Surrogate-model predictions

Compound; Symmetry; System; Functional; Remark; Result
ZrO2; -; interstitial Ge in charge state +2, monoclinic; estimated HSE06; -; long-range migration barrier 2.92 eV
wurtzite GaN; -; Mn on Ga's site next to interstitial Cl; ML-estimated HSE06; -; complex binding energy for total charge +2 0.39 eV
rutile SnO2; -; substitutional B on the Sn site and the H_i defect on neighbouring sites; ML-predicted HSE06; -; binding energy for all-neutral constituents 3.31 eV
HfZrO4; Pc; complex of substitutional Al on the Zr sublattice and a Be_Zr substitution, an ordered alloy; surrogate HSE06; shallow levels aren't counted; transition level above valence band (0/-1) 1.24 eV